Machine-learning estimates, not calculations

crystal & theory & remark & work of separation [J/m²] \\
\hline
ScPt3(111) grown on CaPdF6(01-12) & ML-predicted r2SCAN+rVV10 & this method failed a lab check: work of separation & 2.59 \\
Pb(001) bonded to PbWO4(101) & ML-predicted r2SCAN+rVV10 & this method failed a lab check: a work of adhesion's change between two substrates & 0.4 \\
P63/mmc Pt2Si3(0001) on P6/mmm NdGa2(0001) & ML-predicted r2SCAN+rVV10 & - & 3.05 \\
YGe3(001) grown on PdTe2(0001) & ML-predicted r2SCAN+rVV10 & - & 1.24 \\
Nb5Se4(110) grown on Ag(100) & ML-predicted r2SCAN+rVV10 & - & 1.19 \\
Nb3Au(111) grown on YTaO4(001) & ML-predicted r2SCAN+rVV10 & this method failed a lab check: work of separation & 1.89 \\
FeRh(100) grown on WP2(111) & ML-predicted r2SCAN+rVV10 & - & 4.09 \\
BaAu2P4(001) grown on RbTmO2(10-11) & ML-predicted r2SCAN+rVV10 & - & 0.61 \\
Mo2B(211) grown on Na(100) & ML-predicted r2SCAN+rVV10 & - & 1.32 \\
Mg3Nb6O11(11-20) grown on CsAu(110) & ML-predicted r2SCAN+rVV10 & - & 1 \\
TiS3(001) grown on BiInO3(010) & ML-predicted r2SCAN+rVV10 & - & 0.38 \\
NaMgAs(101) grown on CaSe(100) & ML-predicted r2SCAN+rVV10 & - & 0.87 \\
Ir(001) bonded to ε-TaN-type TaN(10−11) & ML-predicted r2SCAN+rVV10 & this method has passed no lab check, and failed one on pairs that react & 4.35 \\
RhSi(100) grown on Pd7Se4(100) & ML-predicted r2SCAN+rVV10 & - & 2.59 \\
Ru(0001) bonded to BaO-terminated BaTiO3(001) & ML-predicted r2SCAN+rVV10 & this method failed a lab check: a work of adhesion's change between two substrates & 0.87 \\
LiGa(111) grown on MoC(10-11) & ML-predicted r2SCAN+rVV10 & - & 2.27 \\
RbHoSe2(10-14) grown on RbErO2(10-14) & ML-predicted r2SCAN+rVV10 & - & 0.67 \\
Pm-3m HfIr3(111) on Fm-3m Pt(100) & ML-predicted r2SCAN+rVV10 & - & 5.01 \\
bcc W(110) grown on GdTaO4(010) & ML-predicted r2SCAN+rVV10 & this method failed a lab check: work of separation & 1.79 \\
Ti5Te4(110) grown on HfSiO4(110) & ML-predicted r2SCAN+rVV10 & this method failed a lab check: work of separation & 0.39 \\
monoclinic MoO2(010) grown on MoN(11-20) & ML-predicted r2SCAN+rVV10 & - & 2.55 \\
Te3SeO8(001) grown on CaMg2Sb2(0001) & ML-predicted r2SCAN+rVV10 & - & 0.56 \\
Cr5B3(001) grown on ScPd3(110) & ML-predicted r2SCAN+rVV10 & - & 4.19 \\
TaNi2(110) grown on KF(100) & ML-predicted r2SCAN+rVV10 & this method failed a lab check: work of separation & 0.82 \\
Y6WO12(11-20) grown on RbLuO2(10-14) & ML-predicted r2SCAN+rVV10 & - & 1.1 \\
InGaSb2(001) [zincblende (100)] grown on TmNiSb(100) & ML-predicted r2SCAN+rVV10 & - & 1.81 \\
TbHg(110) grown on Ca2Ge(011) & ML-predicted r2SCAN+rVV10 & this method failed a lab check: work of separation & 1.46 \\
Al(001) bonded to WO2(111) & ML-predicted r2SCAN+rVV10 & this method has passed no lab check, and failed one on pairs that react & 1.91 \\
TiSi2(001) [Cmcm] grown on Co2Si(100) & ML-predicted r2SCAN+rVV10 & - & 5.06 \\
VIr3(100) grown on SiC(111)B [F-43m] & ML-predicted r2SCAN+rVV10 & this method failed a lab check: work of separation & 4.89 \\
RbDyS2(0001) grown on NaBr(100) & ML-predicted r2SCAN+rVV10 & - & 0.17 \\
Lu2Ti2O7(100) grown on Sr4As2O(001) & ML-predicted r2SCAN+rVV10 & - & 0.93 \\